Machine-learning estimates, not calculations

When a nearest-neighbor pair of a missing oxygen atom and an Y_In substitution in crystalline InGaZnO4, with Ga and Zn ordered in rows is calculated with ML-estimated HSE06, the Fermi-level-dependent binding energy at mid-gap is -0.07 eV.
When one C atom in place of a host Si atom immediately neighbouring Te occupying one N site in β-Si3N4 is calculated with ML-predicted HSE06, the binding energy (positive if they attract) (C_Si(-2) + Te_N(+1) → C_Si–Te_N(-1)) is 3.92 eV.
When germanium on the silicon site next to interstitial chromium in orthorhombic Si2N2O is calculated with ML-estimated HSE06 (remark: shallow levels aren't counted), the location of ε(+2/+1) above the valence band edge is 1.09 eV.
We ran ML-predicted HSE06 on Be on the Mo site paired with an extra, interstitial H atom in molybdenite (MoS2) (P63/mmc) and found that its energy released by the reaction Be_Mo(-2) + H_i(0) → Be_Mo–H_i(-2) is 1.76 eV.
When Se occupying one O site adjacent to interstitial O in zincite (ZnO) is calculated with surrogate HSE06, the binding energy for Se_O(+2) + O_i(+1) → Se_O–O_i(+3) is 0.77 eV.
We ran ML-HSE06 on the interstitial Re atom in charge state +1 in HfSiO4 (zircon-type) and found that its kinetic barrier to long-range diffusion is 1.51 eV.
When the interstitial Ti atom carrying total charge +1 in C (diamond-cubic) is calculated with estimated HSE06, the migration barrier is 1.98 eV.
When a single Mn interstitial paired with substitutional Si on the Ga site at nearest-neighbour distance in zinc-blende GaP is calculated with ML-estimated HSE06, the neutral-state association energy is 0.6 eV.
When Ti on In's site next to interstitial Cr in cubic In2O3 is calculated with surrogate HSE06, the binding energy for Ti_In(+1) + Cr_i(+2) → Ti_In–Cr_i(+3) is -0.4 eV.
We ran ML-predicted HSE06 on a Ta atom occupying a Ga site paired with substitutional Zn on the Ga sublattice in wurtzite GaN and found that its binding energy with pair and constituents neutral is 3.29 eV.
When the first-neighbour pair formed by one C atom in place of a host O atom and Cd on the Hf sublattice in baddeleyite-type HfO2 is calculated with estimated HSE06, the neutral complex dissociation energy is 5.64 eV.
We ran ML-HSE06 on the As_Zr-F_O pair in Hf0.5Zr0.5O2 in hafnia's polar orthorhombic form, with Hf and Zr in alternate (001) planes (remark: shallow levels aren't counted) and found that its transition level above valence band (+2/0) is 3.24 eV.
When the Ga_Al-Sn_Al pair in sapphire (Al2O3) is calculated with ML-HSE06, the binding energy of the pair in charge state +1 is 0.03 eV.
We ran ML-HSE06 on the H_i-Li_i complex in zinc-blende AlAs and found that its association energy for H_i(-1) + Li_i(+1) → H_i–Li_i(0) is 0.79 eV.
We ran surrogate HSE06 on a vacant Ge site paired with N on the Ge sublattice at nearest-neighbour distance in zinc-blende SiGe (an ordered alloy) and found that its Fermi-level-dependent binding energy at mid-gap is 1.15 eV.
We ran ML-predicted r2SCAN on Pd(i) carrying total charge +2 in Si (diamond-cubic) and found that its migration energy is 0.66 eV.
When the Sc_Al-Zr_Al complex in wurtzite AlN is calculated with surrogate HSE06, the charge-conserving binding energy for Sc_Al(0) + Zr_Al(0) → Sc_Al–Zr_Al(0) is 0.35 eV.
When Ge at a site normally held by Ga immediately neighbouring the Sn-on-In substitution in CuAu-I ordered InGaAs2 (P-4m2) (an ordered alloy) is calculated with surrogate HSE06, the binding energy for all-neutral constituents is -0.28 eV.
We ran estimated HSE06 on a complex of fluorine on the oxygen site and a Na_i interstitial in α-quartz SiO2 and found that its fixed-charge binding energy for F_O(-1) + Na_i(+1) → F_O–Na_i(0) is 1.71 eV.
We ran ML-estimated HSE06 on an O interstitial beside Y substituting for Ti in tetragonal SrTiO3 (remark: shallow levels aren't counted) and found that its 0/-1 thermodynamic level (from VBM) is 0.77 eV.
We ran ML-r2SCAN on substitutional Cl on the O sublattice diffusing with a O vacancy in charge state +1 in Y2O3 (Ia-3) (bixbyite) and found that its kinetic barrier to long-range diffusion is 2.76 eV.
When substitutional As on the Ge sublattice paired with substitutional Te on the Ge sublattice in germanium is calculated with ML-predicted HSE06 (remark: shallow levels aren't counted), the E_C − ε(+2/+1) is 0.54 eV.
When the Cu_Ga substitutional defect directly beside the C-on-Ga substitution in ZB GaAs is calculated with surrogate HSE06 (remark: shallow levels aren't counted), the thermodynamic charge transition level (0/-1) from the valence band is 0.29 eV.
When Hf on Si's site next to a vacancy of Zr in zircon, ZrSiO4 is calculated with surrogate HSE06, the pair binding energy (Hf_Si(0) + v_Zr(-2) → Hf_Si–v_Zr(-2)) is 0.91 eV.